formula  theory  remark  result
amorphous Si0.54Ti0.31Ta0.15O1.67N0.27  ML-DFT (r2SCAN)  a learned potential made the glass  predicted band gap Eg including band-tail states 2.44 eV
amorphous Se64Si19As17  ML-r2SCAN+D3  a learned potential made the glass  predicted bandgap energy with band tails omitted 2.07 eV
amorphous Sb17Ga11Te72  ML-r2SCAN+D3  a learned potential made the glass  predicted bandgap energy with band tails omitted 0.93 eV
amorphous Se63Ga25Ge12  ML-r2SCAN+D3  a learned potential made the glass  predicted bandgap energy with band tails omitted 1.79 eV
amorphous Al48Si42Sr10 oxynitride with 15% N  ML-hybrid DFT (HSE06)  a learned potential made the glass  predicted band gap Eg including band-tail states 4.56 eV
amorphous Te69Fe16Sc15 oxide  ML-hybrid DFT (HSE06)  a learned potential made the glass  predicted band gap Eg including band-tail states 3.46 eV
amorphous Ga41Ge12Si14S25Se8  ML-hybrid DFT (HSE06)  a learned potential made the glass  predicted bandgap energy with band tails omitted 2.11 eV
amorphous SiO2–Al2O3–Y2O3 (82.4 mol% SiO2, 14.1 mol% Al2O3, 3.5 mol% Y2O3)  ML-DFT (r2SCAN)  a learned potential made the glass  predicted band gap Eg including band-tail states 4.77 eV
amorphous Al2O3–Sc2O3–SiO2 (42.5 mol% Al2O3, 24.2 mol% Sc2O3, 33.3 mol% SiO2)  ML-DFT (r2SCAN)  a learned potential made the glass  predicted band gap Eg including band-tail states 4.26 eV
amorphous Si79Hf21 oxide  ML-DFT (r2SCAN)  a learned potential made the glass  predicted band gap Eg including band-tail states 4.69 eV
amorphous S32Te21Sb20Ge18Si9  ML-r2SCAN+D3  a learned potential made the glass  predicted bandgap energy with band tails omitted 1.40 eV
amorphous Te53Sb35Se12  ML-hybrid DFT (HSE06)  a learned potential made the glass  predicted bandgap energy with band tails omitted 1.25 eV